Estimated by a model fitted to DFT

According to surrogate r²SCAN+rVV10, Si(110)/CaNb2O6(100) has a work of separation W_sep of 0.48 J/m².
According to surrogate r²SCAN+rVV10, PaAs2(001)/Zr3O(0001) has a work of separation W_sep of 3.22 J/m².
According to surrogate r²SCAN+rVV10, P-6m2 WC(10-10) on Cmcm NbB(111) has a work of separation W_sep of 4.89 J/m².
At the surrogate r²SCAN+rVV10 level, MoB2(01-12)/NaHF2(11-20) (remark: this method failed a lab check: work of separation) shows a work of separation W_sep of 0.94 J/m².
According to surrogate r²SCAN+rVV10, ZrSi(010)/CaMoO4(001) (remark: this method failed a lab check: work of separation) has a work of separation W_sep of 1.12 J/m².
According to surrogate r²SCAN+rVV10, HfH2(101)/InPS4(100) (remark: this method failed a lab check: work of separation) has a work of separation W_sep of 1.05 J/m².
At the surrogate r²SCAN+rVV10 level, Cu2SnTe3(010)/ScSb(100) shows a work of separation W_sep of 0.45 J/m².
At the surrogate r²SCAN+rVV10 level, Pb(111)/MoSi2(101) (molybdenum disilicide type) (remark: this method has passed no lab check, and failed one on pairs that react) shows a work of separation W_sep of 1.49 J/m².
At the surrogate r²SCAN+rVV10 level, P-3m1 CaMg2Sb2(0001) on Fm-3m AgBr(111) shows a work of separation W_sep of 0.98 J/m².
According to surrogate r²SCAN+rVV10, P21/c Co2Al9(101) on R-3m Y2C(0001) has a work of separation W_sep of 2.57 J/m².
At the surrogate r²SCAN+rVV10 level, Al3Sc(111)/W5Si3(101) (W5Si3 type) (remark: this method has passed no lab check, and failed one on pairs that react) shows a work of separation W_sep of 3.36 J/m².
According to surrogate r²SCAN+rVV10, Pnma Nb2C(201) on Pm-3m NbO(100) has a work of separation W_sep of 4.73 J/m².
According to surrogate r²SCAN+rVV10, AgMg(110)/Ta-ended Ta2B(001) (CuAl2 type) (remark: this method has passed no lab check, and failed one on pairs that react) has a work of separation W_sep of 2.81 J/m².
At the surrogate r²SCAN+rVV10 level, Sb(0001)/hexagonal CdS(0001)A (remark: this method failed a lab check: work of separation) shows a work of separation W_sep of 0.34 J/m².
According to surrogate r²SCAN+rVV10, hexagonal Co(10-10)/ferroelectric orthorhombic HfO2(100) (remark: this method failed a lab check: work of separation) has a work of separation W_sep of 1.6 J/m².
At the surrogate r²SCAN+rVV10 level, ZnIn2Se4(100)/AlGaAs2(100) [zincblende (110)] shows a work of separation W_sep of 0.64 J/m².
At the surrogate r²SCAN+rVV10 level, Fm-3m PtIn2(111) on F-43m AlP(111)A (remark: this method failed a lab check: work of separation) shows a work of separation W_sep of 1.3 J/m².
At the surrogate r²SCAN+rVV10 level, MnIr(112)/VRh3(100) shows a work of separation W_sep of 4.73 J/m².
According to surrogate r²SCAN+rVV10, TiTc(110)/GaSe(0001) (P6_3/mmc) (remark: this method failed a lab check: work of separation) has a work of separation W_sep of 1.13 J/m².
According to surrogate r²SCAN+rVV10, Mn2Au(001)/ZrTe2(0001) has a work of separation W_sep of 1.3 J/m².
At the surrogate r²SCAN+rVV10 level, Hf(10-10)/ZnF2(110) (remark: this method failed a lab check: work of separation) shows a work of separation W_sep of 2.87 J/m².
At the surrogate r²SCAN+rVV10 level, Ni3Sn4(100)/CaI2(0001) (remark: this method failed a lab check: work of separation) shows a work of separation W_sep of 0.51 J/m².
At the surrogate r²SCAN+rVV10 level, I41md NbAs(001) on P63/mmc ScAl3C3(10-12) (remark: this method failed a lab check: work of separation) shows a work of separation W_sep of 3.9 J/m².
According to surrogate r²SCAN+rVV10, Fm-3m LuS(100) on I4/mmm MoSi2(001) has a work of separation W_sep of 2 J/m².